Q: What does ML-r2SCANh give for monoclinic Cu2CoSiTe3Se in No. 8?
A: The heat of formation is -0.21 eV/atom.

Task: estimate the ML-r²SCAN result for monoclinic Ca2BYFe2O8 in No. 11.
Answer: G-modulus 66 GPa

Q: What does ML-r2SCAN with HSE06 band edges give for a sulfur vacancy defect in rhombohedral PtSiS in No. 160 (at the allowed chemical potentials that minimize its formation energy) (remark: further charges may be stable)?
A: The formation energy ΔEf with the Fermi level at the center of the bandgap is 2.36 eV.

Q: What does ML-HSE give for a magnesium atom occupying an indium lattice site in cubic InAl3P4 in No. 215 (remark: further charges may be stable)?
A: The E(-/0) - E_VBM is 0.12 eV.

Q: What does ML-r²SCAN give for triclinic Bi6Ti3MoO18 in No. 1?
A: The G-modulus is 48.0 GPa.

Task: estimate the ML-r²SCAN result for triclinic K8MgZn9H2F26 in No. 1 (remark: without LO-TO splitting).
Answer: highest optical phonon frequency at Γ 1283 cm-1

Task: estimate the ML-rev-vdW-DF2 result for the (0001) surface of Ga2Sb2Te5 in P-3m1.
Answer: E_surf 0.15 J/m2

Task: estimate the ML-r2SCAN+U result for triclinic Cu20O8(AsO4)7(CrO4) in No. 1.
Answer: estimated bandgap 0.91 eV

Q: What does ML-r2SCAN+rVV10 give for Rb3YAg4Ge2Te7 in P-1?
A: The κL (avg., isotopically pure, 300 K, r2SCAN-BTE) is 0.33 W m-1 K-1.

Q: What does ML-HSE give for a cobalt atom occupying an oxygen lattice site in dolomite-type MgSn(BO3)2 (remark: further charges may be stable)?
A: The E(0/+) - E_VBM is 3.30 eV.

Q: What does ML-r²SCAN give for Pt9ZnAl17 in I-4m2?
A: The plasma energy ħω_p is 6.01 eV.

Q: What does ML-r2SCAN+rVV10 give for a-B2O3–Sc2O3–SiO2–HfO2 (21.4 mol% B2O3, 21.4 mol% Sc2O3, 34.3 mol% SiO2, 22.9 mol% HfO2) (remark: a learned potential made the glass)?
A: The E-modulus is 87 GPa.

Task: estimate the ML-r2SCAN+rVV10 with HSE06 band edges result for Fm-3m Pt(111) on Pna21 BiInO3(110) (remark: this method failed a lab check).
Answer: barrier height ΦBn 2.23 eV

Task: estimate the ML-HSE06+SOC result for the GaAs1−xSbx (x = 0.6875)/Al0.375Ga0.625As0.5625Sb0.4375 interface, coherently strained to (001)-oriented InP (remark: this method failed a lab check).
Answer: conduction band offset Ec(Al0.375Ga0.625As0.5625Sb0.4375) − Ec(GaAs0.3125Sb0.6875) 0.19 eV

Task: estimate the ML-HSE result for a phosphorus atom occupying a silicon lattice site in tetragonal MgAl2SiN4 in No. 121 (remark: further charges may be stable).
Answer: E(0/+) - E_VBM 4.43 eV

Q: What does ML-GGA-PBEsol give for the (121) surface of orthorhombic DyRh3Be2 in No. 74?
A: The work function is 4.33 eV.

Task: estimate the ML-r2SCAN+U result for orthorhombic Mg4Co5Te2WO18 in No. 16.
Answer: heat of formation -1.88 eV/atom

Task: estimate the ML-r2SCAN+rVV10 with HSE06 band edges result for Ge(111) [Fd-3m] contacted by Cu(100) [Fm-3m] (remark: this method failed a lab check).
Answer: barrier height ΦBn 0.69 eV

Task: estimate the ML-r2SCAN+rVV10 result for P42/mnm IrO2(100) on P63/mmc LiO(0001) (remark: this method failed a lab check).
Answer: W_sep 1.12 J/m2

Task: estimate the ML-r²SCAN result for cubic TlBaBi in No. 216 (temperature: 300).
Answer: κL (avg., isotopically pure, 300 K, r2SCAN-BTE) 0.82 W m-1 K-1

Task: estimate the ML-r2SCAN+rVV10 result for orthorhombic Rb2GeAs2 in No. 72 (remark: without LO-TO splitting).
Answer: highest optical phonon frequency at Γ 274 cm-1

Q: What does ML-r2SCAN+rVV10 give for a-SiO2–MgO–Y2O3 (59 mol% SiO2, 31.7 mol% MgO, 9.3 mol% Y2O3) (remark: a learned potential made the glass)?
A: The mass density is 3.16 g/cm^3.

Task: estimate the ML-r²SCAN result for tetragonal K2SO4 in No. 121.
Answer: static dielectric constant 5.79

Q: What does ML-r²SCAN give for BaC12 in Fm-3m?
A: The plasma energy ħω_p is 4.32 eV.

Task: estimate the ML-HSE result for monoclinic LaZrF7 in No. 4.
Answer: high-frequency dielectric constant ε∞ 2.12

Task: estimate the ML model of a learned potential result for a-TiO2–Sc2O3–La2O3 (86.4 mol% TiO2, 6.8 mol% Sc2O3, 6.8 mol% La2O3).
Answer: mass density 4.66 g/cm^3

Task: estimate the ML-r2SCAN+rVV10 result for the (001) surface of Ag4Pt2Au3Ba in P4mm.
Answer: E_surf 1.09 J/m2

Task: estimate the ML-HSE result for Sr3Th2PuN6 in Cm.
Answer: estimated bandgap 1.64 eV

Task: estimate the ML-r²SCAN result for the (110) surface of tetragonal Zr10AlSb12N5 in No. 115.
Answer: work function 4.11 eV

Q: What does ML-r²SCAN give for LaY5Nb2SO6 in P4/mbm?
A: The G-modulus is 69 GPa.

Q: What does ML-r2SCAN with HSE06 band edges give for NbCr2/4H-SiC(0001) (remark: this method failed a lab check)?
A: The barrier height ΦBn is 1.26 eV.

Q: What does ML-r²SCAN give for tetragonal LiCa2NS in No. 123?
A: The estimated bandgap is 1.20 eV.